ML estimates for real and hypothetical materials.

crystal, symmetry, method, remark, maximum zone-center phonon frequency (no LO-TO splitting) [cm^-1]
Ba1 Pt1 S3, P6₃mc, ML-DFT (r2SCAN), without LO-TO splitting, 387
Co2 Ge2 Sr1, I4/mmm, ML-DFT (r2SCAN), without LO-TO splitting, 271
Al5 Li1 S8, Pm, ML-DFT (r2SCAN), without LO-TO splitting, 520
La5As2O10Cl, C2/m, ML-DFT (r2SCAN), without LO-TO splitting, 740
C4 N4 O4 Sr2, P1̄, ML-DFT (r2SCAN), without LO-TO splitting, 1787
Al1 S2 Tl1, C2/c, ML-r2SCANh, without LO-TO splitting, 498
Ca1 Cl6 Li2 Mn1, R3, ML-r2SCAN+U+rVV10, without LO-TO splitting, 327
Ca1 Fe1 O5 Sb1, C2/c, ML-DFT (r2SCAN), without LO-TO splitting, 809
B2 N1 Pt2 Y1, I4/mmm, ML-DFT (r2SCAN), without LO-TO splitting, 1245
Ag1 Ca1 Cu1 F6 Na1, C2/c, ML-DFT (r2SCAN), without LO-TO splitting, 494
As2 Ca1 O6, Pnma, ML-DFT (r2SCAN), without LO-TO splitting, 841
CoNi, Pnma, ML-DFT (r2SCAN), without LO-TO splitting, 279
Ca1 Mn4 O24 Ta6, R3̄, ML-DFT (r2SCAN), without LO-TO splitting, 925
As4 Cs3 Se12 Si1 Ta1, P1̄, ML-r2SCAN+rVV10, without LO-TO splitting, 420
Ag1 Ca2 Cr1 F12 Mo1, Pm, ML-r2SCAN+U, without LO-TO splitting, 614
Mo1 O12 Y2 Yb1 Zn4, Cmc2₁, ML-DFT (r2SCAN), without LO-TO splitting, 766